Estimates for ideal, clean interfaces

Sc(0001)/scheelite-type HfGeO₄(112) interface
functional: ML-estimated r2SCAN+rVV10
remark: this method failed a lab check: a work of adhesion's change between two substrates
interfacial cleavage energy: 3.55 J/m2

R-3m SmSI(0001)/F-43m ZnS(110) stack
functional: ML-estimated r2SCAN+rVV10
work of separation (WoS): 0.19 J/m2

Pm-3m BaMoO₃(100)/P4/nmm AgLaOS(001) stack
functional: ML-estimated r2SCAN+rVV10
remark: this method failed a lab check: work of separation
work of separation (WoS): 1.31 J/m2

P6₃/mmc VP(10-10)/Fm-3m Au(111) stack
functional: ML-estimated r2SCAN+rVV10
work of separation (WoS): 1.9 J/m2

Fm-3m Pt(111) on Fd-3m HfW2(110)
functional: ML-estimated r2SCAN+rVV10
work of separation (WoS): 6.34 J/m2

I-42d MgSiAs₂(101)/Fm-3m NaBr(110) stack
functional: ML-estimated r2SCAN+rVV10
work of separation (WoS): 0.43 J/m2

P6/mmm YCo₅(0001)/R-3c CaCO₃(0001) stack
functional: ML-estimated r2SCAN+rVV10
remark: this method failed a lab check: work of separation
work of separation (WoS): 0.97 J/m2

Cmcm Pd₃S(001)/I4/mmm K₂HgO₂(001) stack
functional: ML-estimated r2SCAN+rVV10
remark: this method failed a lab check: work of separation
work of separation (WoS): 0.82 J/m2

P63/mmc Tm(10-11) on P63/mmc Tb(0001)
functional: ML-estimated r2SCAN+rVV10
work of separation (WoS): 2.04 J/m2

P6₃/mmc Sm(0001)/Pm-3m ScPt(111) stack
functional: ML-estimated r2SCAN+rVV10
work of separation (WoS): 2.95 J/m2

I4/m Ta4N5(001) on Pm-3m HfRu(100)
functional: ML-estimated r2SCAN+rVV10
work of separation (WoS): 4.08 J/m2

Pm-3m ScPt(110)/Pnma NdRhO₃(001) stack
functional: ML-estimated r2SCAN+rVV10
remark: this method failed a lab check: work of separation
work of separation (WoS): 3.59 J/m2

P6₃mc BeO(11-20)/P-42₁m BaS₃(100) stack
functional: ML-estimated r2SCAN+rVV10
work of separation (WoS): 0.35 J/m2

CuPd(110)/FeB-type TiB(101) interface
functional: ML-estimated r2SCAN+rVV10
remark: this method has passed no lab check, and failed one on pairs that react
interfacial cleavage energy: 3.66 J/m2

P-62m Pt₂Ge(11-21)/Fm-3m Au(111) stack
functional: ML-estimated r2SCAN+rVV10
work of separation (WoS): 2.34 J/m2

P4/mmm MnIr(112) on P4/nmm TaMoN(001)
functional: ML-estimated r2SCAN+rVV10
work of separation (WoS): 2.51 J/m2

Pbcn W₂C(101)/Pnma SnSe(100) stack
functional: ML-estimated r2SCAN+rVV10
remark: this method failed a lab check: work of separation
work of separation (WoS): 2.02 J/m2

Pnma MoGe₂(001)/Fddd TiSi₂(111) stack
functional: ML-estimated r2SCAN+rVV10
work of separation (WoS): 3.11 J/m2

Cmcm NiB(010)/Fm-3m Co₂MnGe(100) stack
functional: ML-estimated r2SCAN+rVV10
work of separation (WoS): 4.68 J/m2

Pm-3m Ca₃BiN(110)/Pmmm KAuO₂(011) stack
functional: ML-estimated r2SCAN+rVV10
work of separation (WoS): 0.94 J/m2

In(101)/Sn-terminated 211 MAX-type Ti₂SnC(0001) interface
functional: ML-estimated r2SCAN+rVV10
remark: this method has passed no lab check, and failed one on pairs that react
interfacial cleavage energy: 1.36 J/m2

I4₁/amd MoB(001)/P6₃/mmc GaS(0001) stack
functional: ML-estimated r2SCAN+rVV10
remark: this method failed a lab check: work of separation
work of separation (WoS): 0.8 J/m2

Im-3m Nb(110)/C2/m NbTe₂(10-1) stack
functional: ML-estimated r2SCAN+rVV10
work of separation (WoS): 1.87 J/m2

Fd-3m Ge(100)/Pnma LaScO₃(001) stack
functional: ML-estimated r2SCAN+rVV10
work of separation (WoS): 1.22 J/m2